copper indium aluminum telluride (Cu2InAlTe4) [No. 121], Ca incorporated on the In sublattice (Ca(In)), in the growth that favours it most | ML-r2SCAN+rVV10 with HSE06 band edges (remark: further charges may be stable) | energy of defect formation with the Fermi level at the gap centre 0.87 eV
divanadium pentoxide [No. 62], Si incorporated on the vanadium sublattice (Si(V)) | an ML model of the study of a defect (r2SCAN+rVV10, against HSE06's band edges) (remark: further charges may be stable) | E_form (mid-gap Fermi level, growth conditions favoring the defect) 2.34 eV